Estimated by a model fitted to DFT

According to ML-estimated HSE06, the +3 state of the interstitial Co atom in SnO (space group P4/nmm) (tetragonal) has a migration barrier of 1.01 eV.
At the ML-estimated r2SCAN level, interstitial Fe atoms in charge state +3 in silicon shows a migration barrier of 0.9 eV.
At the ML-predicted HSE06 level, interstitially diffusing As carrying total charge +3 in cuprite Cu2O shows an energy barrier for diffusion (excluding formation) of 0.98 eV.
At the estimated r2SCAN level, As_int^+5 in HfSiO4 (zircon-type) shows a kinetic barrier to long-range diffusion of 1.52 eV.
At the estimated r2SCAN level, Ti migration by the interstitial mechanism in AlN (space group P63mc) (wurtzite, charge +4) shows a migration barrier of 2.14 eV.
At the ML-r2SCAN level, Ca on interstitial sites in the +2 charge state in 3C-SiC shows a kinetic barrier to long-range diffusion of 2.28 eV.
According to ML-predicted HSE06, Br interstitial [+3] in In2O3 (space group Ia-3) (bixbyite) has a long-range migration barrier of 1.54 eV.
At the ML-r2SCAN level, the Co interstitial, q = +2 in Ga2O3 (space group C2/m) (β-phase) shows a migration barrier of 0.33 eV.
According to ML-predicted HSE06, migration of interstitial Sb in BeO (space group P63mc) (wurtzite, charge +3) has a migration energy of 2.66 eV.
At the estimated HSE06 level, F_i [+1] in θ-Al2O3 shows a migration barrier of 1.9 eV.
According to ML-r2SCAN, B_Sc bound to a nearest-neighbour Sc vacancy in charge state -3 in Sc2O3 (space group Ia-3) (bixbyite) has an energy barrier for diffusion (excluding formation) of 2.04 eV.
According to ML-predicted HSE06, interstitially diffusing Br, q = -1 in LaAlO3 (space group R-3c) (rhombohedral) has a rate-limiting migration barrier of 1.17 eV.
According to surrogate hybrid DFT (HSE06), vanadium diffusing interstitially in hexagonal MoS2 (space group P63/mmc, #194) (bulk 2H, charge state +2) has a migration barrier of 1.43 eV.
According to ML-r2SCAN, the +1 state of interstitial Co atoms in TiO2 (space group P42/mnm) (rutile) has a migration barrier of 0.74 eV.
At the ML-predicted r2SCAN level, interstitial Fe atoms in charge state +3 in monoclinic HfO2 shows a diffusion barrier of 3.33 eV.
At the surrogate HSE06 level, vacancy-mediated titanium diffusion in C (space group Fd-3m) (diamond-cubic, on C's site, paired with a vacancy of C, charge +1) shows a hopping barrier for long-range diffusion of 8.74 eV.